Q: What does an ML model of a dielectric-dependent hybrid with spin–orbit coupling give for KxAg1−xNbO3 (x = 0.5)/KTaO3 (substrate: PbTiO3(001)) (remark: this method failed a lab check)?
A: The conduction band offset Ec(second layer) − Ec(first layer) is 0.57 eV.

Task: estimate the ML-r2SCAN+rVV10 result for rhombohedral K2AgAsCl6 in R-3.
Answer: electron effective mass m* 0.47 m₀

Q: What does ML-DFT-r2SCAN give for orthorhombic Ca2ZnF6 in Pnnm?
A: The electron effective mass m* is 0.62 m₀.

Q: What does ML-r2SCAN+rVV10 with HSE06 band edges give for α-Co2Si(001) on cubic Cu3TaS4(100) (remark: this method failed a lab check)?
A: The n-SBH is 1.34 eV.

Task: estimate the ML-r2SCAN and HSE06 result for orthorhombic Li8As2Po in Immm.
Answer: ε(0) 14.8

Q: What does ML-r2SCAN+rVV10 with HSE06 band edges give for tetragonal WSi2(001) on rhombohedral YOF(0001) (remark: this method failed a lab check)?
A: The n-SBH is 2.51 eV.

Q: What does ML-r2SCAN+rVV10 give for monoclinic CrCl2F4 in C2/m (remark: without LO-TO splitting)?
A: The ω_max(Γ) is 660 cm^-1.

Task: estimate the ML-DFT-r2SCAN result for a film of largely disordered AlIr on a-HfO2 (remark: a learned potential made the glass; this method failed a lab check).
Answer: effective work function (EWF) 4.05 eV

Task: estimate the ML-DFT-r2SCAN result for triclinic KHC4O4Cl2 in P1.
Answer: electron effective mass m* 5.1 m₀

Task: estimate the ML-RPBE result for the tetragonal Ra5Ge3O(001) surface in P4/mmm.
Answer: RPBE ΔE_ads(*H) -0.16 eV

Task: estimate the ML-r2SCAN+rVV10 with HSE06 band edges result for Br at the Se position in rhombohedral NaSmSe2 in R-3m (remark: further charges may be stable; 4f levels left out).
Answer: (+/0) level relative to the valence band maximum 2.50 eV

Q: What does ML-r2SCAN with HSE06's shift give for amorphous Al75Ta25 oxide (remark: a learned potential made the glass; this method failed a lab check)?
A: The estimated Tauc gap is 5.04 eV.